A fitted model's guesses for real and hypothetical materials (not simulated directly).

Calculations on Ta-Co-Nb metallic glass (24 at.% Co and 11 at.% Nb, balance Ta) with ML-r2SCAN meta-GGA (remark: a learned potential made the glass) yield a volumetric mass density of 14.4 g/cm³.